compound; symmetry; method; bulk modulus K [GPa]
cubic Sb₃ScO₄; #221; ML-r2SCAN; 109
monoclinic GaIrSe₃; #11; ML-r²SCAN+rVV10; 41.4
orthorhombic FrYMnSe₃; #63; ML-r2SCAN; 25.3
SrIrB2; Pnma; ML-r2SCAN; 138
tetragonal Ba₃Ca₉Sb₄N₄; #123; ML-r²SCAN+rVV10; 51.8
triclinic YScCo₆F₂₄; #1; ML-r²SCAN+U; 31.7
hexagonal Y₃RuPt₂; #176; ML-r2SCAN; 109
rhombohedral BaLa₂Zn₂Sn₂; #166; ML-r2SCAN; 43.8